Machine-learning estimates, not calculations

* β-Si3N4, single Se atom replacing N directly beside Si at a site normally held by N: ML-predicted HSE06 binding energy of the -2 complex 0.22 eV
* α-Al2O3, Mg_Al-F_i complex: ML-estimated HSE06 (remark: shallow levels aren't counted) ε(+1/0) referenced to the valence band edge 0.36 eV
* cuprite Cu2O, Al on the Cu site paired with substitutional Na on the Cu sublattice: estimated HSE06 neutral complex dissociation energy 0.09 eV
* tetragonal GeO2, antimony atom occupying a germanium site beside lithium in place of one germanium atom: ML-predicted HSE06 complex binding energy, Li_Ge(-1) + Sb_Ge(+1) → Li_Ge–Sb_Ge(0) 0.77 eV